Estimates for ideal, clean interfaces

crystal  theory  remark  work of separation [J/m2]
I4/mmm NbGa3(101) on Pna21 BeSiN2(010)  ML-estimated r2SCAN+rVV10  this method failed a lab check: work of separation  1.94
I4/mcm Fe2B(101) on P42/mnm MoO2(100)  ML-estimated r2SCAN+rVV10  -  1.82
Pnma Cr3C2(101) on Fm-3m TbTe(100)  ML-estimated r2SCAN+rVV10  -  2.18
Ba₂Nb₅O₉(001)/Ba₂ZnO₃(001) interface  ML-estimated r2SCAN+rVV10  this method failed a lab check: work of separation  1.47
ScGe(001)/Na(100) interface  ML-estimated r2SCAN+rVV10  -  0.85
PmPo(100)/AlN(101̄0) interface  ML-estimated r2SCAN+rVV10  this method failed a lab check: work of separation  1.13
Fd-3m Gd2Ti2O7(100) on I41/a CaWO4(001)  ML-estimated r2SCAN+rVV10  -  1.21
Mg₃Sb₂(0001)/Te₂O₅(100) interface  ML-estimated r2SCAN+rVV10  -  2.95
P21/m HfTe3(001) on Pmmn Ag3Sn(100)  ML-estimated r2SCAN+rVV10  -  0.74
MnIr(101)/TiS₂(0001) interface  ML-estimated r2SCAN+rVV10  this method failed a lab check: work of separation  1.71
TiN(100)/KAuO₂(010) interface  ML-estimated r2SCAN+rVV10  this method failed a lab check: work of separation  0.26
Na₃Sb(0001)/La₄Ti₃O₁₂(011̄2) interface  ML-estimated r2SCAN+rVV10  -  1.34